Estimates, from a fitted model

# ML-estimated volume per atom [Å³]; ML-estimated bulk modulus [GPa]
GeMg$_{6}$: 22, 42.9
EuGe$_{2.98}$Si$_{0.02}$Pd: 20, 77
F$_{6}$MoSrTl$_{2}$: 18.4, 40.9
Cs2KAsF6: 20, 23.1
As$_{2}$H$_{8}$MnN$_{4}$S$_{4}$: 13.6, 19.5
C$_{5}$Ca$_{3}$F$_{2}$La$_{2}$O$_{15}$: 11.9, 89
B$_{5}$FKO$_{11}$Pt: 12.3, 47.0
Dy$_{2}$Mo$_{2}$O$_{9}$: 13.8, 117
CaH$_{6}$N$_{4}$O$_{5}$: 9.7, 23.9
Ag$_{2}$BaBi$_{2}$: 28, 46.4
Cu$_{3}$W$_{0.08}$Mo$_{1.92}$H$_{12}$C$_{4}$N$_{2}$O$_{10}$: 10.0, 31.3
Li$_{4}$S$_{13}$Zr$_{6}$: 20, 63
Ba$_{6}$H$_{4}$I$_{2}$N$_{2}$Pt: 27, 28.6
Ba$_{2}$IrSn: 33, 37.4
monoclinic Bi$_{2}$Li$_{2}$S$_{6}$Ti (No. 9): 21, 43.2
orthorhombic Ge$_{6}$Mg$_{5}$Nd$_{4}$ (No. 36): 22, 68